At the ML-DFT-r2SCAN level, triclinic InPSe2S2(011) [P1] shows a γ_surf of 0.29 J m⁻².
At the ML-r2SCAN+rVV10 level, the (111) surface of LiCuS2 [Cccm] shows an ionization potential (IP) of 5.25 eV.
According to ML-r2SCAN+rVV10, glassy Zr0.96Nb0.04O1.65N0.247 (remark: a learned potential made the glass) has a Young's modulus (Y) of 143 GPa.
At the ML-DFT-r2SCAN level, trigonal RhGaLa(10-15) [P3m1] shows a γ_surf of 1.00 J m⁻².
At the ML-r2SCAN with HSE06's shift level, amorphous La60Ca28Si12 oxynitride with 49% N (remark: a learned potential made the glass; this method failed a lab check) shows an estimated Tauc-plot optical bandgap of 2.80 eV.
According to ML-r2SCAN+rVV10, monoclinic CoCdS2 [P2] has a me* of 2.9 m₀.
According to ML-DFT-r2SCAN, Be solute in Ni at 700 K has an intergranular segregation free energy of -0.38 eV.
According to ML-r2SCAN+rVV10, BaAlInSe2S2 [P-1] (at 300 K) has a kL (no isotope scattering) of 1.38 W/(m K).
At the ML-DFT-r2SCAN level, orthorhombic CaLi2Ge(101) [Pmmn] shows an ionization potential (IP) of 2.80 eV.
At the ML-r2SCAN+U level, Sr2La4Ti3Fe3Te18 [Imm2] shows an estimated energy gap of 0.00 eV.
At the ML-DFT-r2SCAN level, LuGaO2F2 [R3] shows an optical dielectric constant of 3.13.
According to an ML model of a dielectric-dependent hybrid+SOC, the junction between β-Al0.75Ga1.25O3 and β-Al0.75In0.25GaO3 (substrate: β-Ga2O3(010)) (remark: this method failed a lab check) has a conduction band offset ΔEc (positive if lower in the first layer) of -0.26 eV.
At the ML-DFT-r2SCAN level, tetragonal Co4Y2Ge3Sb [P-4m2] shows an intraband plasma frequency of 2.94 eV.
According to an ML model of the study of adsorption in HSE06 (starting from r2SCAN's structures), the (11-2) surface of Y6SnS5 [C2/m] has an E_ads(O) from HSE06 of -0.95 eV.
According to an ML model of the study of a defect (r2SCAN, against HSE06's band edges), an Al atom occupying a Ge lattice site (Al_Ge) in tetragonal ordered BeGe0.5Si0.5As2 [I-4] (remark: further charges may be stable) has a mid-gap defect formation energy in the most favourable chemical-potential limit of -0.07 eV.
At the ML-r2SCAN with HSE06 band edges level, the AuCu/c-BN(001) metal-semiconductor junction (remark: this method failed a lab check) shows an electron Schottky barrier of 3.42 eV.
At the ML model of the study of adsorption in HSE06+D4 (starting from r2SCAN's structures) level, rhombohedral AgOs3U2(11-20) [R-3m] shows an adsorption energy E_ads of H2O calculated using HSE06 with the D4 dispersion correction of -0.82 eV.
At the ML model of the study of a defect (r2SCAN+rVV10, against HSE06's band edges) level, an Ag atom occupying a Hg lattice site (Ag_Hg) in trigonal HgSe [P3_221] (remark: further charges may be stable) shows a mid-gap defect formation energy in the most favourable chemical-potential limit of 0.25 eV.
According to ML-r2SCAN+U, rhombohedral Gd4Ba3O9(01-12) [R32] (from the bulk band edges) has an ionization potential (IP) of 4.06 eV.
At the ML-r2SCAN+rVV10 with HSE06 band edges level, the hexagonal SrAgP(10-10)/tetragonal BaHfN2(001) interface shows a valence band offset ΔEv (positive if lower in the substrate) of 0.78 eV.
According to ML-r2SCAN+rVV10, monoclinic C12H10Br2CdAs4S2 [C2/c] has a me* of 2.43 m₀.
At the ML-DFT-HSE06 level, HfZr9Si4Ni2C2 [Imm2] shows an estimated energy gap of 0.00 eV.
At the ML-r2SCAN+U+rVV10 level, Rb2WBr3Cl3 [P-6] shows an enthalpy of formation of -1.49 eV per atom.
At the ML-DFT-r2SCAN level, the ZrB12/AlP(001) metal-semiconductor junction shows an interface energy E_int of 1.53 J m⁻².
At the ML-r2SCAN with HSE06 band edges level, the Mo3Si/AlGaN2(000-1) metal-semiconductor junction (remark: this method failed a lab check) shows an electron Schottky barrier of 1.54 eV.
According to ML-r2SCANh, triclinic BeErYO4 [P-1] (remark: without LO-TO splitting) has a top zone-centre optical mode of 884 1/cm.
At the ML-DFT-r2SCAN level, amorphous Fe74B8Al18 (remark: a learned potential made the glass) shows an energy of formation from the elements of -0.01 eV per atom.
At the ML-HSE06, on the structure from r2SCAN level, monoclinic Sc2La4Sr9O18 [P2_1/m] shows an ε∞ (HSE06) of 3.57.
According to ML-BEEF-vdW, on RPBE's structures, orthorhombic Co3Cr4Ge(001) [Pmm2] has a BEEF-vdW oxygen adsorption energy E_ads of -0.88 eV.
At the ML-r2SCAN+U level, monoclinic Ni3Sr2O8 [C2/m] (300 K) shows a kL (no isotope scattering) of 14.0 W/(m K).
According to ML-DFT-r2SCAN, the In–Mg antisite pair in rhombohedral InMg3Y4 [R-3m] (charge: 0) has a formation energy of a close antisite pair of 0.05 eV.
According to ML-DFT-r2SCAN, a W3Zr gate electrode on SiO2 (remark: a learned potential made the glass) has an unrelaxed Wad of 2.41 J m⁻².